Crystal	Space group	System	Method	Remark	Result
SrNiCu	Imma	(121) surface	ML-r²SCAN	-	work function 2.6 eV
Mg8Si3Sb6Rh6	I-4m2	-	ML-r²SCAN	-	plasma frequency 3.2 eV
Cs2NaPbBr5(010) slab	Cmc21	-	ML-r2SCAN+rVV10	-	ionization potential 6.0 eV
Co7Pt10Rh2(110) slab	Cmmm	-	ML-BEEF-vdW, on RPBE's structures	-	adsorption energy of CO by BEEF-vdW -1.5 eV
Sc2Hf2O7	Fdd2	one scandium and one hafnium atom with their lattice sites swapped, charge: 0	ML-r²SCAN	-	energy to exchange two nearby atoms 0.4 eV
amorphous hafnium aluminum oxynitride (Hf0.55Al0.45O1.041N0.49)	-	-	ML-r2SCAN+rVV10	a learned potential made the glass	formation energy -2.8 eV/atom
NiCr6Se8	P1	-	ML-r2SCAN+rVV10	-	formation energy -0.7 eV per atom
ScCrTeO6(10-12) slab	P-31c	from the bulk band edges	ML-r²SCAN	-	ionization potential 6.9 eV
Ni3Pt	Pmm2	one platinum and one nickel atom with their lattice sites swapped, charge: 0	ML-r²SCAN	-	energy to exchange two nearby atoms 0.0 eV
BaCu2Fe2	I4/mmm	one copper and one iron atom with their lattice sites swapped, charge: 0	ML-r²SCAN	-	energy to exchange two nearby atoms 0.1 eV
amorphous aluminum zirconium oxynitride (Al0.54Zr0.46O0.742N0.658)	-	-	ML-r²SCAN	a learned potential made the glass	static dielectric constant 18
monolayer SnSe2 supported on Ru(10-11)	-	-	ML-r2SCAN+rVV10	-	unrelaxed work of separation 6.0 J/m²
Zr3Ti3Bi2Sb6	R3c	-	ML-r2SCAN+rVV10	-	predicted band gap 0.0 eV
K2NaHoF6	Fm-3m	-	ML-HSE06	-	electronic permittivity 1.9
Ba2Mo2O7	R3m	-	ML-r²SCAN	-	predicted band gap 0.0 eV
Sr2VGaO6(010) slab	Pna21	-	ML-r²SCAN	-	surface energy 0.8 J/m²
amorphous Ge26S43Se31	-	-	ML-r²SCAN	a learned potential made the glass	static dielectric constant 6.2
Rh2Pt6Cu(100) slab	C2/m	-	ML-r²SCAN	-	work function 5.3 eV
TiMn6Si6(11-21) slab	P6/mmm	-	ML-r²SCAN	-	work function 4.4 eV
Sc on a c-BN(110) substrate	-	-	ML-r²SCAN	-	interface energy 0.3 J/m²
Ca8HfTi7O24(114) slab	I4/m	-	ML-r²SCAN	-	surface energy 1.3 J/m²
cubic InSb(110) on top of fcc Cu(110), fit 3	-	-	ML-r2SCAN+rVV10	this method failed a lab check	work of separation 1.8 J/m²
Bi4(P2Se6)3	P-1	gallium-for-selenium substitution (Ga_Se)	ML-r2SCAN+rVV10 with HSE06 band edges	further charges may be stable	transition level above valence band (0/-1) 1.1 eV
orthorhombic Sr3P4(100) on top of antifluorite Mg2Si(111)	-	-	ML-r2SCAN+rVV10	this method failed a lab check	work of separation 0.8 J/m²
a-Te0.61S0.25As0.14	-	-	ML-r2SCAN with HSE06's shift	a learned potential made the glass; this method failed a lab check	predicted Tauc gap 0.7 eV
Ti11ReB24	R-3m	(10-17) surface	ML-RPBE	-	adsorption energy of H by RPBE -0.8 eV
TiV5(122) slab	P-1	-	ML-r²SCAN	-	surface energy 2.4 J/m²
monolayer antimonene supported on Cu(111)	-	-	ML-r2SCAN+rVV10	-	unrelaxed work of separation 1.2 J/m²
KSbS2	R-3m	at 300 K	ML-r2SCAN+rVV10	-	isotopically pure lattice thermal conductivity 1.6 W/(m K)
hexagonal V2AlC(0001)/rhombohedral Ba3W2O9(01-12)	-	-	ML-r2SCAN+rVV10 with HSE06 band edges	this method failed a lab check	electron barrier 0.9 eV
Ga0.6875Al0.3125N/In0.125Al0.1875Ga0.6875N heterostructure, strained to GaN (0001)	-	-	ML-HSE06 with spin–orbit coupling	this method failed a lab check	electron barrier from the first layer into the second -0.5 eV
Sc8Ti16O45	P1	-	ML-r2SCAN+U	-	mean electron effective mass 17 electron masses